# Properties predicted by machine learning for materials that may not exist (not first-principles results)

When SrMn2F6 (space group Pnma) is calculated with ML-r²SCAN+U (remark: without LO-TO splitting), the maximum zone-center phonon frequency (no LO-TO splitting) is 453 cm⁻¹.
When ScOF (space group Pmmn) is calculated with ML-r²SCAN+rVV10 (remark: without LO-TO splitting), the maximum zone-center phonon frequency (no LO-TO splitting) is 646 cm⁻¹.
We ran ML-r²SCAN+rVV10 on Ag3 Mg5 Te11 Y3 (space group P2$_{1}$/m, #11) (remark: without LO-TO splitting) and found that its maximum zone-center phonon frequency (no LO-TO splitting) is 256 cm⁻¹.
We ran ML-HSEsol on CuMg2GaTe4 (space group I-42m) (remark: without LO-TO splitting) and found that its maximum zone-center phonon frequency (no LO-TO splitting) is 272 cm⁻¹.
When Cr2 Nb1 (space group Fddd, #70) is calculated with ML-r²SCAN (remark: without LO-TO splitting), the maximum zone-center phonon frequency (no LO-TO splitting) is 357 cm⁻¹.
When Be1 Mg1 Te2 (space group Pmc2$_{1}$, #26) is calculated with ML-r²SCAN+rVV10 (remark: without LO-TO splitting), the maximum zone-center phonon frequency (no LO-TO splitting) is 457 cm⁻¹.
We ran ML-r²SCANh on C$_{2}$H$_{9}$N$_{9}$O (space group P$\bar{1}$, #2) (remark: without LO-TO splitting) and found that its maximum zone-center phonon frequency (no LO-TO splitting) is 3461 cm⁻¹.
When Ag3 Sb4 Tm3 (space group I$\bar{4}$3d, #220) is calculated with ML-r²SCAN+rVV10 (remark: without LO-TO splitting), the maximum zone-center phonon frequency (no LO-TO splitting) is 177 cm⁻¹.